At the ML-r2SCAN meta-GGA level, Nd2Sr2O5 (Pbam, #55) shows a vibrational free energy (50 K) of 46.2 meV/atom.